Surrogate-model predictions

Task: estimate the estimated hybrid DFT (HSE06) result for F at an interstitial site complexed with Ni at an interstitial site in zinc-blende ZnS (F-43m, #216) (remark: shallow levels aren't counted).
Answer: transition level above valence band (+1/0) 1.17 eV

Q: What does ML-estimated hybrid DFT (HSE06) give for Bi on Ge's site next to C on Si's site in zinc-blende SiGe (F-43m) (an ordered alloy) (remark: shallow levels aren't counted)?
A: The transition level above valence band (+1/0) is 0.85 eV.

Task: estimate the estimated hybrid DFT (HSE06) result for a substitutional P impurity complexed with a Si interstitial in c-Si (remark: shallow levels aren't counted).
Answer: transition level above valence band (+1/0) 0.44 eV

Task: estimate the surrogate hybrid DFT (HSE06) result for an Al-for-Si substitution complexed with O at an interstitial site in β-Si3N4 (remark: shallow levels aren't counted).
Answer: transition level above valence band (+1/0) 0.15 eV

Q: What does surrogate hybrid DFT (HSE06) give for a La-for-Cu substitution complexed with a Zn-for-Cu substitution in cuprite (Cu2O) (remark: shallow levels aren't counted)?
A: The transition level above valence band (+1/0) is 1.72 eV.

Task: estimate the ML-estimated hybrid DFT (HSE06) result for a Ge-for-Sn substitution complexed with a Ge-for-Sn substitution in rutile SnO2 (P42/mnm, #136) (remark: shallow levels aren't counted).
Answer: transition level above valence band (+1/0) 0.52 eV

Task: estimate the estimated hybrid DFT (HSE06) result for a S-for-O substitution complexed with Na at an interstitial site in hexagonal La2O3 (remark: shallow levels aren't counted).
Answer: transition level above valence band (+3/+1) 1.92 eV

Task: estimate the ML-predicted hybrid DFT (HSE06) result for a Nb-for-Si substitution complexed with a N vacancy defect in sinoite (Si2N2O) (remark: shallow levels aren't counted).
Answer: transition level above valence band (0/-1) 3.97 eV

Task: estimate the surrogate hybrid DFT (HSE06) result for a Nb-for-Mo substitution complexed with an Y-for-Mo substitution in molybdenite (MoS2) (P63/mmc, #194) (remark: shallow levels aren't counted).
Answer: transition level above valence band (-1/-2) 0.41 eV

Task: estimate the ML-predicted hybrid DFT (HSE06) result for Ru on Ge's site next to interstitial Co in diamond-cubic Ge (Fd-3m) (remark: shallow levels aren't counted).
Answer: transition level above valence band (+2/+1) 0.09 eV

Q: What does ML-predicted hybrid DFT (HSE06) give for an As-for-O substitution complexed with a La-for-Mg substitution in B1 MgO (remark: shallow levels aren't counted)?
A: The transition level above valence band (+4/+3) is 0.57 eV.

Task: estimate the estimated hybrid DFT (HSE06) result for Sr on Hf's site next to Ta on Zr's site in HfZrO4 (Pc) (an ordered alloy) (remark: shallow levels aren't counted).
Answer: transition level above valence band (-1/-2) 5.02 eV

Q: What does ML-predicted hybrid DFT (HSE06) give for a Ca-for-W substitution complexed with a N-for-S substitution in 2H-WS2 (P63/mmc, #194) (remark: shallow levels aren't counted)?
A: The transition level above valence band (-1/-2) is 0.72 eV.

Task: estimate the ML-estimated hybrid DFT (HSE06) result for a S-for-O substitution complexed with Co at an interstitial site in rhombohedral AlLaO3 (remark: shallow levels aren't counted).
Answer: transition level above valence band (+2/+1) 2.57 eV

Task: estimate the ML-estimated hybrid DFT (HSE06) result for a Cd-for-Si substitution complexed with F at an interstitial site in alpha-quartz SiO2 (remark: shallow levels aren't counted).
Answer: transition level above valence band (-1/-2) 3.45 eV

Task: estimate the ML-hybrid DFT (HSE06) result for a Ba-for-Sc substitution complexed with H at an interstitial site in cubic Sc2O3 (Ia-3, #206) (remark: shallow levels aren't counted).
Answer: transition level above valence band (0/-2) 4.03 eV

Q: What does estimated hybrid DFT (HSE06) give for a Ga-for-Be substitution complexed with a Be vacancy defect in bromellite (BeO) (remark: shallow levels aren't counted)?
A: The transition level above valence band (-1/-3) is 8.39 eV.

Q: What does ML-estimated hybrid DFT (HSE06) give for Mo on Ga's site next to Mo on Ga's site in wurtzite GaN (P63mc) (remark: shallow levels aren't counted)?
A: The transition level above valence band (+4/+3) is 0.7 eV.

Task: estimate the ML-hybrid DFT (HSE06) result for a B-for-Hf substitution complexed with C at an interstitial site in monoclinic HfO2 (remark: shallow levels aren't counted).
Answer: transition level above valence band (-1/-3) 4.14 eV

Q: What does ML-hybrid DFT (HSE06) give for a Hf-for-Zn substitution complexed with an O-for-Se substitution in zinc-blende ZnSe (remark: shallow levels aren't counted)?
A: The transition level above valence band (+1/0) is 1.98 eV.

Q: What does ML-predicted hybrid DFT (HSE06) give for Br on Si's site next to interstitial Ni in 4H-SiC (P63mc) (remark: shallow levels aren't counted)?
A: The transition level above valence band (+3/+2) is 0.61 eV.

Q: What does ML-hybrid DFT (HSE06) give for a Ba-for-Ti substitution complexed with Cu at an interstitial site in rutile (TiO2) (remark: shallow levels aren't counted)?
A: The transition level above valence band (+2/+1) is 0.85 eV.

Q: What does ML-hybrid DFT (HSE06) give for a K-for-In substitution complexed with a Zr-for-In substitution in bixbyite In2O3 (remark: shallow levels aren't counted)?
A: The transition level above valence band (0/-1) is 0.73 eV.

Task: estimate the ML-estimated hybrid DFT (HSE06) result for Ca on Al's site next to S on O's site in α-Al2O3 (R-3c) (remark: shallow levels aren't counted).
Answer: transition level above valence band (+3/+1) 1.53 eV